ML estimates for possibly hypothetical materials (not first-principles results).

Within ML-r²SCAN+rVV10, Al$_{16}$Te$_6$As$_6$Se$_9$ (P3, no. 143) (at 300 K) is found to have a thermal-conductivity-weighted median phonon group velocity of 1.97 km s⁻¹. Within ML-r²SCAN+rVV10, HgMgS2 (Pna21) (at 300 K) is found to have a thermal-conductivity-weighted median phonon group velocity of 1.51 km s⁻¹. SeO$_3$ (Pnna, no. 52) (at 300 K) was studied in ML-DFT-r2SCAN, where its thermal-conductivity-weighted median phonon group velocity equals 2.70 km s⁻¹. Within ML-r²SCAN+U, CdSc$_2$O$_4$ (Fd$\bar{3}$m, no. 227) (at 300 K) is found to have a thermal-conductivity-weighted median phonon group velocity of 3.22 km s⁻¹. K$_6$Mn$_4$FeF$_{23}$ (P2$_1$/c, no. 14) (at 300 K) was studied in ML-r²SCAN+U, where its thermal-conductivity-weighted median phonon group velocity equals 1.86 km s⁻¹. Within ML-r²SCAN+rVV10, Ag$_2$ZnSiTe$_4$ (P4/mmm, no. 123) (at 300 K) is found to have a thermal-conductivity-weighted median phonon group velocity of 1.47 km s⁻¹. Na8Sm7GdSi8O32 (I-4) (at 300 K) was studied in ML-DFT-r2SCAN, where its thermal-conductivity-weighted median phonon group velocity equals 2.77 km s⁻¹. CaInNS (R3m, no. 160) (at 300 K) was studied in ML-DFT-r2SCAN, where its thermal-conductivity-weighted median phonon group velocity equals 2.90 km s⁻¹. Within ML-DFT-r2SCAN, VSiNi$_3$O$_6$ (Fm$\bar{3}$m, no. 225) (at 300 K) is found to have a thermal-conductivity-weighted median phonon group velocity of 4.04 km s⁻¹. Within ML-DFT-r2SCAN, Ra5(AsO4)3Cl (P63/m) (at 300 K) is found to have a thermal-conductivity-weighted median phonon group velocity of 1.82 km s⁻¹. V2OCl4 (Pmmn) (at 300 K) was studied in ML-r²SCAN+U, where its thermal-conductivity-weighted median phonon group velocity equals 2.67 km s⁻¹. Within ML-r²SCAN+rVV10, Cs$_2$HgSiSe$_4$ (Fddd, no. 70) (at 300 K) is found to have a thermal-conductivity-weighted median phonon group velocity of 1.133 km s⁻¹. Within ML-DFT-r2SCAN, Cu$_2$ZnHfS$_4$ (I$\bar{4}$2m, no. 121) (at 300 K) is found to have a thermal-conductivity-weighted median phonon group velocity of 1.95 km s⁻¹. HgBaS$_2$ (I$\bar{4}$2d, no. 122) (at 300 K) was studied in ML-r²SCAN+rVV10, where its thermal-conductivity-weighted median phonon group velocity equals 1.42 km s⁻¹. Within ML-DFT-r2SCAN, SnZr$_3$O$_8$ (P1, no. 1) (at 300 K) is found to have a thermal-conductivity-weighted median phonon group velocity of 3.47 km s⁻¹. RbIn$_5$S$_8$ (C2/m, no. 12) (at 300 K) was studied in ML-DFT-r2SCAN, where its thermal-conductivity-weighted median phonon group velocity equals 1.54 km s⁻¹.